Crystal & Space group & Theory & Figure of merit ρ$_{0λ}$ [×10⁻¹⁶ Ω m²] \\
\hline
Co-Ru-Ga compound Co$_2$RuGa$_3$ & P4/mmm, tetragonal & ML-r2SCAN & 16 \\
Ba-Au-Ag compound Ba$_4$Au$_3$Ag & Pmm2, orthorhombic & ML-r2SCAN & 20 \\
MgZn$_3$Ga$_2$Ni$_4$Ge$_5$ & Pm, monoclinic & ML-r2SCAN & 14 \\
Ga-Fe-Ir-Pt compound GaFeIr$_4$Pt$_2$ & P6$_3$/mmc, hexagonal & ML-r2SCAN & 12 \\
ZrCo3In2 & P63/m & ML-r2SCAN & 33 \\
GdPd2Bi2 & I4/mmm & ML-r2SCAN & 20 \\
In15Fe4CoCuRh6 & P321, #150 & ML-r2SCAN & 32 \\
Al-Ir-Pt compound AlIr$_6$Pt & C2/m, monoclinic & ML-r2SCAN & 10 \\
GaPdGe2 & P21/m & ML-r2SCAN & 17 \\
La2Zn7Al & P-4m2 & ML-r2SCAN & 14 \\
scandium gold silicide ScAuSi & P$\bar{6}$m2, hexagonal & ML-r2SCAN & 85 \\
TiBeNiGeIr & R$\bar{3}$m, rhombohedral & ML-r2SCAN & 18 \\